Machine-learning estimates for possibly hypothetical materials (not calculations).

| Formula | Space group | Case | Method | Remark | Result |
|---|---|---|---|---|---|
| a-Se0.59As0.32Si0.05Ge0.04 | - | - | ML-r2SCAN | a learned potential made the glass | total dielectric constant (electronic + ionic) 9.6 |
| Mg2GeSiAs2P2 | P1 | - | ML-G0W0 with spin-orbit coupling | - | predicted energy gap 2.14 eV |
| amorphous aluminum hafnium strontium scandium oxynitride (Al0.33Hf0.31Sr0.19Sc0.17O1.04N0.347) | - | - | ML-r2SCAN | a learned potential made the glass | total dielectric constant (electronic + ionic) 15.0 |
| La2Pd4Pt2Ge | P3m1 | - | ML-r2SCAN | - | incompressibility 124 GPa |
| MnSc(NbF6)F6 | P1 | - | ML-r2SCAN+U+rVV10 | - | G-modulus 21.1 GPa |
| (1 0 0) YPd4Au surface | F-43m | - | ML-r2SCAN | - | work function φ 4.63 eV |
| trigonal TiSe2(0001)/orthorhombic BaAg2(011) | - | - | ML-r2SCAN+rVV10 | this method failed a lab check | work of separation 1.24 J m⁻² |
| film of Pt3Sn(111) on olivine-type Mg2SiO4(100) | - | - | ML-r2SCAN+rVV10 with HSE06 band edges | - | Schottky barrier Φn 3.89 eV |
| (10-10) ScZrTiB6 surface | P6mm | - | an ML model of the study of adsorption in HSE06+D4 (starting from r2SCAN's structures) | - | energy of adsorption of nitrogen from D4-corrected HSE06 -2.10 eV |
| Co3Rh5 | Cmmm | - | ML-r2SCAN | - | plasma energy 5.60 eV |
| (1 2 1) BaY2Te4 surface | Pnma | from the bulk band edges | ML-HSE06 | - | IP 5.20 eV |
| interface between ZnxSn1−xO (x = 0.8) and 4H-SiC | - | - | ML-r2SCAN with hybrid band edges | a learned potential made the glass; this method failed a lab check | electron barrier height -1.85 eV |